| Compound | Method | Interface energy [J/m²] |
|---|---|---|
| ScNi2 on a SiGe(001) substrate | ML-r2SCAN meta-GGA | -0.1 |
| ReB2 on a Ga2AsP(001) substrate | ML-r2SCAN meta-GGA | 2.7 |
| ScSn2 on a CdSe(000-1) substrate | ML-r2SCAN meta-GGA | -0.8 |
| Mg2Au on an AlSb(110) substrate | ML-r2SCAN meta-GGA | 0.5 |
| YNi3 on a Si(110) substrate, with interfacial Zn | ML-r2SCAN meta-GGA | -0.4 |
| W5Si3 on a Si(111) substrate, with interfacial H | ML-r2SCAN meta-GGA | 1.4 |
| ScAs on H-terminated diamond(110) | ML-r2SCAN meta-GGA | 0.5 |
| ZrC on a Si(111) substrate, with interfacial Al | ML-r2SCAN meta-GGA | 0.7 |
| Mg2La on a Si(111) substrate, with interfacial Ir | ML-r2SCAN meta-GGA | -0.6 |
| YIn3 on a ZnS(110) substrate | ML-r2SCAN meta-GGA | -0.3 |
| Ni3Sn4 on a CdSe(000-1) substrate | ML-r2SCAN meta-GGA | 0.7 |
| CrB2 on a ZnO(000-1) substrate | ML-r2SCAN meta-GGA | 1.2 |